Machine-learning estimates, not calculations

Crystal & Theory & Remark & Work per unit area to separate the interface into two free surfaces [J/m²] \\
\hline
Fm-3m Au(111)/Fm-3m Ar(110) junction & ML-r2SCAN+rVV10 & this method failed a lab check: work of separation & 0.2 \\